Predictions of a model fitted to DFT (not simulated directly):

formula, symmetry, system, method, result
rhombohedral Cu2ZnSc3MgAs, "R-3m, #166", -, ML-DFT-r2SCAN, estimated band gap 0.00 eV
orthorhombic BiSnK, "Imm2, #44", -, ML-DFT-r2SCAN, energy of formation -0.31 eV/atom
monoclinic Nb2TaCs3O6Br6, "Pc, #7", (001) surface, ML-DFT-r2SCAN, ionization energy 6.20 eV
monoclinic InAu3Mn, "P2_1/m, #11", "Mn diffusion via vacancies, path: the easiest", ML-r2SCAN on a learned potential's paths, migration barrier 0.94 eV